Estimated by a model fitted to DFT

{"formula": "P6/mmm VB2(10-11) on P63/mmc SrAgP(0001)", "xc": "surrogate r2SCAN+rVV10", "remark": "this method failed a lab check: work of separation", "ideal work of separation [J/m^2]": 1.69}
{"formula": "La(001) on LaScO3(001) (orthorhombic perovskite structure)", "xc": "surrogate r2SCAN+rVV10", "remark": "this method failed a lab check: a work of adhesion's change between two substrates", "ideal work of separation [J/m^2]": 1.4}
{"formula": "hexagonal GaN(11-20)/cubic CeO2(111) interface", "xc": "surrogate r2SCAN+rVV10", "ideal work of separation [J/m^2]": 1}
{"formula": "Ce(001) deposited on ZrC(110)", "xc": "surrogate r2SCAN+rVV10", "remark": "this method has passed no lab check, and failed one on pairs that react", "ideal work of separation [J/m^2]": 3.7}